Estimated by a model fitted to DFT

According to ML-predicted HSE06, C replacing a La atom paired with a Co interstitial in hexagonal La2O3 (P-3m1) (remark: shallow levels aren't counted) has a +5/+4 level relative to the VBM of 0.03 eV. At the surrogate HSE06 level, a P_Si substitution paired with Sc in place of one Si atom in alpha-quartz SiO2 (remark: shallow levels aren't counted) shows a ε(+1/0) referenced to the valence band edge of 0.57 eV. At the ML-predicted r2SCAN level, Br atom at an interstitial site [+1] in Y3Al5O12 (garnet) shows a long-range migration barrier of 1.09 eV. According to ML-HSE06, interstitial H paired with S occupying one C site at nearest-neighbour distance in 3C-SiC (F-43m) has an energy gain upon S_C(+2) + H_i(-1) → S_C–H_i(+1) of 1.44 eV. According to ML-estimated r2SCAN, Ru_Si + V_Si complex in charge state +1 in silicon has a long-range migration barrier of 1.71 eV. According to estimated r2SCAN, Y-site Ti with an adjacent Y vacancy in the -2 charge state in rhombohedral YOF has a migration energy of 3.12 eV. At the estimated r2SCAN level, vacancy-mediated Be diffusion in GaP (F-43m) (zinc-blende, on Ga's site, paired with a vacancy of Ga, charge -4) shows a migration barrier of 2.06 eV. At the ML-predicted HSE06 level, P occupying one Hf site and C occupying one Hf site on neighbouring sites in monoclinic HfO2 (remark: shallow levels aren't counted) shows a ε(+1/-1) − E_V of 3.81 eV. At the ML-predicted HSE06 level, substitutional Mn on the Si site paired with Sn substituting for Ge at nearest-neighbour distance in zinc-blende SiGe (F-43m) (an ordered alloy) (remark: shallow levels aren't counted) shows a position of the 0/-1 level above the VBM of 0.65 eV. At the ML-predicted HSE06 level, a complex of S in place of one O atom and an extra, interstitial O atom in β-Ga2O3 (C2/m) (remark: shallow levels aren't counted) shows a 0/-2 charge-state transition energy above the VBM of 3.34 eV. At the ML-HSE06 level, the Mg-on-Ti substitution immediately neighbouring a single Li atom replacing Ti in rutile TiO2 shows a complex binding energy with E_F at mid-gap of -0.43 eV. According to ML-estimated HSE06, W on the Ce site paired with a Co_i interstitial in fluorite CeO2 (remark: shallow levels aren't counted) has a transition level above valence band (+4/+3) of 1.89 eV.